Estimated by a model fitted to DFT

HfO2 in Pca21, interstitial Fe next to interstitial H
functional: surrogate HSE06
binding energy (positive if they attract) (Fermi level at the conduction band's bottom): 0.31 eV